Predictions of a model fitted to DFT for known or invented materials (not calculations)

FeLi2O5ScZn (P3m1, trigonal), at a temperature of 300 K by ML-DFT (r2SCAN) → lattice thermal conductivity κ_pure of isotopically pure material 14.4 W/m·K
B2LuO6Y (Cm, monoclinic), at a temperature of 300 K by ML-DFT (r2SCAN) → lattice thermal conductivity κ_pure of isotopically pure material 4.0 W/m·K
Er2O4Sr (Pnma, orthorhombic), at a temperature of 300 K by ML-DFT (r2SCAN) → lattice thermal conductivity κ_pure of isotopically pure material 5.2 W/m·K
Ca3CdSe4 (I4/mmm, tetragonal), at a temperature of 300 K by ML-r²SCAN+rVV10 → lattice thermal conductivity κ_pure of isotopically pure material 5.6 W/m·K